Pm-3m ZrIr3(111) on Pm-3m KMgH3(110) by ML-r2SCAN+rVV10 with HSE06 band edges (remark: this method failed a lab check) => Schottky barrier height for electrons 0.75 eV
Rb4K3NaBr8 (space group R-3m, rhombohedral) by ML-r2SCAN+rVV10 => electron band mass 0.38 m_e